{"compound": "Y3BaN", "space_group": "Cmcm", "system": "(010)-oriented surface", "method": "ML-r²SCAN", "E_surf [J m⁻²]": 0.52}
{"compound": "Sc5MgPt6", "space_group": "Immm", "method": "ML-r²SCAN", "bulk modulus K [GPa]": 144}
{"compound": "TiRu/ZnO (10-10) contact", "method": "ML-r²SCAN with HSE06 band edges", "remark": "this method failed a lab check", "barrier height ΦBn [eV]": -0.18}
{"compound": "a-SiO2/a-HfO2 interface with PoO_x interlayer (Po dose 3.6×10¹⁴ cm⁻²)", "method": "ML-r²SCAN", "remark": "a learned potential made the glass; this method failed a lab check; the HfO2 is largely crystalline", "ΔVT [V]": -0.844}
{"compound": "LuGaS3", "space_group": "Pnma", "method": "ML-HSE", "remark": "without LO-TO splitting", "highest-frequency Γ mode without LO–TO splitting [cm⁻¹]": 398}
{"compound": "Na2CoSiS4", "space_group": "I-42m", "system": "Na migration by the interstitial mechanism, charge: 1, path: the easiest", "method": "ML-HSE06 on a learned potential's paths", "barrier height for migration [eV]": 0.17}
{"compound": "CuAgGe3S6", "space_group": "P3m1", "method": "ML-r²SCAN+rVV10", "plasma energy [eV]": 1.38}
{"compound": "nickel metasilicate (NiSiO3)", "space_group": "C2/m", "method": "ML-r²SCAN", "predicted band gap Eg [eV]": 2.09}
{"compound": "TaIr3 (110) [Pm-3m] deposited on Ba2ZnSb2 (110) [Ibam]", "method": "ML-r²SCAN+rVV10", "remark": "this method failed a lab check", "work of separation per unit area [J m⁻²]": 2.20}
{"compound": "W", "space_group": "Pm-3n", "system": "dilute Rh solute", "method": "ML-r²SCAN", "heat of solution ΔH_sol from the pure element [eV]": -0.01}
{"compound": "La3Sn2Au3Tl", "space_group": "Amm2", "system": "Sn and Tl on each other's sites, charge: 0", "method": "ML-r²SCAN", "formation energy of a close antisite pair [eV]": 0.17}
{"compound": "MnCrGe2O6", "space_group": "C2/c", "method": "ML-r²SCAN+U", "G [GPa]": 61}